Learned estimates of DFT results for possibly hypothetical materials (not first-principles results)

According to ML-r²SCAN, Mg14HfNb in Amm2, #38 has a ρ(300 K) of 28.4 micro-ohm cm.
According to ML-r²SCAN, Al2V18Ni3As in Pma2, #28 has a ρ(300 K) of 164 micro-ohm cm.
According to ML-r²SCAN, Hf3NbCu16Ag3 in P4/mmm, #123 has a ρ(300 K) of 26.4 micro-ohm cm.
At the ML-PBEsol + spin-orbit coupling level, CaCoGa3 in C2/m, #12 shows a ρ(300 K) of 56 micro-ohm cm.